Properties predicted by machine learning for materials that may not exist.

At the ML-r²SCAN level, La$_2$Nd$_3$Zn$_4$Pd$_3$Au$_3$ [C2/m] shows a colour CIELAB (L*) of 79.0. At the ML-r²SCAN level, Zn$_7$Ga$_3$CuPt$_3$ [Fmmm] shows a colour CIELAB (L*) of 84.2. At the ML-r²SCAN level, ZrHf$_5$N$_3$ [C2/m] shows a colour CIELAB (L*) of 71.9. At the ML-r²SCAN level, Na$_2$V$_6$C$_{11}$ [Fmmm] shows a colour CIELAB (L*) of 67.9. At the ML-r²SCAN level, YSc4Al2Ga2Fe [R-3m] shows a colour CIELAB (L*) of 76.9. According to ML-r²SCAN, YTa$_2$Ru$_2$ [I4/mmm] has a colour CIELAB (L*) of 74.7. According to ML-r²SCAN, NaMnZnMo5 [Cmm2] has a colour CIELAB (L*) of 80.5. According to ML-r²SCAN, Y$_2$AuAl$_4$Ge$_3$ [P$\bar{4}$m2] has a colour CIELAB (L*) of 81.8. At the ML-r²SCAN level, BaRh$_2$SnGe [I4mm] shows a colour CIELAB (L*) of 73.3. According to ML-r²SCAN, CaPtSnSi [Cmcm] has a colour CIELAB (L*) of 72.2. According to ML-r²SCAN, Sc10Ni4Ir6Rh15 [P212121] has a colour CIELAB (L*) of 81.7. At the ML-r²SCAN level, La3Y4Zr8Zn15 [I41/amd] shows a colour CIELAB (L*) of 79.1.